ML-HSE06 + SOC predicts that the Al$_{x}$Ga$_{1-x}$Sb (x = 0.5625)/InAs$_{1-x}$Sb$_{x}$ (x = 0.1875) heterojunction, (001) orientation, at the in-plane lattice constant of InAs (remark: this method failed a lab check) has a VBO (Al$_{0.5625}$Ga$_{0.4375}$Sb − InAs$_{0.8125}$Sb$_{0.1875}$) of 0.16 eV.

ML-HSE06 + SOC predicts that InAs0.5625P0.4375/In0.9375Ga0.0625As on InP(001) (remark: this method failed a lab check) has a VBO (InAs$_{0.5625}$P$_{0.4375}$ − In$_{0.9375}$Ga$_{0.0625}$As) of -0.22 eV.

ML-HSE06 + SOC predicts that the GaAs$_{1-x}$Sb$_{x}$ (x = 0.25)/Al$_{x}$Ga$_{1-x}$As (x = 0.4375) heterojunction, (001) orientation, at the in-plane lattice constant of AlAs (remark: this method failed a lab check) has a VBO (GaAs$_{0.75}$Sb$_{0.25}$ − Al$_{0.4375}$Ga$_{0.5625}$As) of 0.63 eV.

ML-HSE06 + SOC gives the Cd$_{x}$Mg$_{1-x}$Se (x = 0.125)/In$_{0.1875}$Al$_{0.125}$Ga$_{0.6875}$Sb heterojunction, (001) orientation, at the in-plane lattice constant of InP (remark: this method failed a lab check) a VBO (Cd$_{0.125}$Mg$_{0.875}$Se − In$_{0.1875}$Al$_{0.125}$Ga$_{0.6875}$Sb) of -2.47 eV.

ML-HSE06 + SOC gives the AlAs$_{1-x}$Sb$_{x}$ (x = 0.3125)/Cd$_{0.5}$Mg$_{0.5}$S$_{0.3125}$Se$_{0.6875}$ heterojunction, (110) orientation, at the in-plane lattice constant of InAs$_{0.4375}$P$_{0.5625}$ (remark: this method failed a lab check) a VBO (AlAs$_{0.6875}$Sb$_{0.3125}$ − Cd$_{0.5}$Mg$_{0.5}$S$_{0.3125}$Se$_{0.6875}$) of 1.57 eV.

ML-HSE06 + SOC predicts that the AlAs$_{1-x}$Sb$_{x}$ (x = 0.5625)/InP heterojunction, (001) orientation, at the in-plane lattice constant of GaAs (remark: this method failed a lab check) has a VBO (AlAs$_{0.4375}$Sb$_{0.5625}$ − InP) of 0.62 eV.

ML-HSE06 + SOC gives the Si$_{1-x}$Ge$_{x}$ (x = 0.96875)/Al$_{x}$Ga$_{1-x}$As (x = 0.9375) heterojunction, (110) orientation, at the in-plane lattice constant of GaAs (remark: this method failed a lab check) a VBO (Si$_{0.03125}$Ge$_{0.96875}$ − Al$_{0.9375}$Ga$_{0.0625}$As) of 1.21 eV.

ML-HSE06 + SOC predicts that the In$_{0.5625}$Al$_{0.4375}$As$_{0.75}$Sb$_{0.25}$/Al$_{x}$Ga$_{1-x}$Sb (x = 0.625) heterojunction, (001) orientation, at the in-plane lattice constant of GaSb (remark: this method failed a lab check) has a VBO (In$_{0.5625}$Al$_{0.4375}$As$_{0.75}$Sb$_{0.25}$ − Al$_{0.625}$Ga$_{0.375}$Sb) of -0.29 eV.

ML-HSE06 + SOC gives In0.25Al0.1875Ga0.5625As0.1875P0.8125/Zn0.25Mg0.75S0.6875Se0.3125 on InP(110) (remark: this method failed a lab check) a VBO (In$_{0.25}$Al$_{0.1875}$Ga$_{0.5625}$As$_{0.1875}$P$_{0.8125}$ − Zn$_{0.25}$Mg$_{0.75}$S$_{0.6875}$Se$_{0.3125}$) of 1.49 eV.

ML-HSE06 + SOC predicts that InAs0.375P0.625/In0.25Al0.75As0.5Sb0.5 on GaSb(001) (remark: this method failed a lab check) has a VBO (InAs$_{0.375}$P$_{0.625}$ − In$_{0.25}$Al$_{0.75}$As$_{0.5}$Sb$_{0.5}$) of -0.21 eV.

ML-HSE06 + SOC gives the In$_{0.875}$Ga$_{0.125}$As$_{0.8125}$P$_{0.1875}$/In$_{0.25}$Ga$_{0.75}$As$_{0.5}$Sb$_{0.5}$ heterojunction, (001) orientation, at the in-plane lattice constant of GaSb (remark: this method failed a lab check) a VBO (In$_{0.875}$Ga$_{0.125}$As$_{0.8125}$P$_{0.1875}$ − In$_{0.25}$Ga$_{0.75}$As$_{0.5}$Sb$_{0.5}$) of -0.39 eV.

ML-HSE06 + SOC gives AlAs0.125Sb0.875/Zn0.5625Mg0.4375Te on ZnTe(001) (remark: this method failed a lab check) a VBO (AlAs$_{0.125}$Sb$_{0.875}$ − Zn$_{0.5625}$Mg$_{0.4375}$Te) of 0.62 eV.

ML-HSE06 + SOC gives Al0.875Ga0.125As0.0625Sb0.9375/Al0.5625Ga0.4375P0.3125Sb0.6875 on InAs(001) (remark: this method failed a lab check) a VBO (Al$_{0.875}$Ga$_{0.125}$As$_{0.0625}$Sb$_{0.9375}$ − Al$_{0.5625}$Ga$_{0.4375}$P$_{0.3125}$Sb$_{0.6875}$) of -0.05 eV.

ML-HSE06 + SOC predicts that In0.625Ga0.375As/In0.5625Al0.375Ga0.0625As0.75P0.25 on GaSb(001) (remark: this method failed a lab check) has a VBO (In$_{0.625}$Ga$_{0.375}$As − In$_{0.5625}$Al$_{0.375}$Ga$_{0.0625}$As$_{0.75}$P$_{0.25}$) of 0.21 eV.

ML-HSE06 + SOC predicts that the Hg$_{x}$Mg$_{1-x}$S (x = 0.625)/Al$_{0.875}$Ga$_{0.125}$As$_{0.875}$Sb$_{0.125}$ heterojunction, (110) orientation, at the in-plane lattice constant of InP (remark: this method failed a lab check) has a VBO (Hg$_{0.625}$Mg$_{0.375}$S − Al$_{0.875}$Ga$_{0.125}$As$_{0.875}$Sb$_{0.125}$) of -1.03 eV.

ML-HSE06 + SOC gives the Al$_{0.625}$In$_{0.375}$As$_{0.5}$Sb$_{0.5}$/In$_{x}$Al$_{1-x}$Sb (x = 0.3125) heterojunction, (001) orientation, at the in-plane lattice constant of InP (remark: this method failed a lab check) a VBO (Al$_{0.625}$In$_{0.375}$As$_{0.5}$Sb$_{0.5}$ − In$_{0.3125}$Al$_{0.6875}$Sb) of -0.44 eV.